Machine-learning estimates, not calculations

{"compound": "Pd(111) on MgB-ended MgB2(10−14) (aluminium diboride structure)", "method": "ML-r2SCAN+rVV10", "remark": "this method has passed no lab check, and failed one on pairs that react", "work of separation [J m-2]": 3.62}
{"compound": "cubic Ta(110) on an orthorhombic BeO₂H₂(001) substrate", "method": "ML-r2SCAN+rVV10", "remark": "this method failed a lab check: work of separation", "work of separation [J m-2]": 0.85}
{"compound": "cubic Nb(110) on a tetragonal BaTe₃(100) substrate", "method": "ML-r2SCAN+rVV10", "remark": "this method failed a lab check: work of separation", "work of separation [J m-2]": 2.76}
{"compound": "tetragonal TiAl₃(112) on a hexagonal LaCu₂(10-11) substrate", "method": "ML-r2SCAN+rVV10", "work of separation [J m-2]": 2.36}
{"compound": "cubic HfC(100) on a tetragonal CaHBr(001) substrate", "method": "ML-r2SCAN+rVV10", "remark": "this method failed a lab check: work of separation", "work of separation [J m-2]": 0.27}
{"compound": "P4/mmm MnGa(001) on Fm-3m MgSe(100)", "method": "ML-r2SCAN+rVV10", "remark": "this method failed a lab check: work of separation", "work of separation [J m-2]": 1.38}
{"compound": "cubic La(111) on a cubic BP(100) substrate", "method": "ML-r2SCAN+rVV10", "remark": "this method failed a lab check: work of separation", "work of separation [J m-2]": 3.27}
{"compound": "cubic VIr₃(100) on a hexagonal Nb₅N₆(0001) substrate", "method": "ML-r2SCAN+rVV10", "work of separation [J m-2]": 2.94}
{"compound": "cubic LaMg₂(110) on a TiO₂(110) [P4₂/mnm] substrate", "method": "ML-r2SCAN+rVV10", "remark": "this method failed a lab check: work of separation", "work of separation [J m-2]": 2.33}
{"compound": "I4/mmm In(101) on P4/nmm SnO(001)", "method": "ML-r2SCAN+rVV10", "remark": "this method failed a lab check: work of separation", "work of separation [J m-2]": 0.37}
{"compound": "tetragonal CuBSe₂(101) on a cubic LaAlO₃(110) substrate", "method": "ML-r2SCAN+rVV10", "work of separation [J m-2]": 1}
{"compound": "cubic LaB₆(111) on a rhombohedral Ti₅Al₂C₃(0001) substrate", "method": "ML-r2SCAN+rVV10", "work of separation [J m-2]": 3.56}
{"compound": "cubic PdCu₃(110) on a cubic TiIr₃(110) substrate", "method": "ML-r2SCAN+rVV10", "work of separation [J m-2]": 5.12}
{"compound": "F-43m GaN(100) on P4/nmm BaHCl(001)", "method": "ML-r2SCAN+rVV10", "work of separation [J m-2]": 1.36}
{"compound": "orthorhombic SrGa₂Te₄(010) on a cubic Rb₂PtCl₆(111) substrate", "method": "ML-r2SCAN+rVV10", "work of separation [J m-2]": 0.39}
{"compound": "orthorhombic Ru₅Si₃(010) on a cubic NiSi₂(111) substrate", "method": "ML-r2SCAN+rVV10", "work of separation [J m-2]": 3.51}